The numbers that follow are not calculations or measurements: all are machine-learned estimates of what the specified method would give. Some random noise has been added.

Estimated r2SCAN predicts the energy of segregation (dopant at the optimal interface site minus dopant in the semiconductor) for Se occupying one Si site at an interface site in the Mo3Ga/Si(110) stack (remark: an idealized interface) to be -2.5 eV.
Method: estimated HSE06; property: binding energy (neutral pair relative to its separate neutral parts, positive if bound); structure: an added C atom on top of the layer adjacent to an extra Mn atom on the monolayer in monolayer WSe2; value: 3.9 eV.
In the estimated r2SCAN description of the Al(111)/Si3N4(10-10) (β-silicon nitride structure) stack with O impurities at 1.1e15 cm⁻² between the layers (remark: not checked against measurements), the impurity-modified work of separation is about 3.4 J/m2.
The estimated r2SCAN number for the dopant segregation energy of the Cr interstitial where LaPd3 meets Si(001) (remark: an idealized interface) is -1.8 eV.
Property: impurity-modified work of separation; system: the Rh(111)/IrO2(101) (rutile structure) interface with 2.0e14 atoms/cm² of Al (remark: not checked against measurements); estimated r2SCAN value: about 2.0 J/m2.
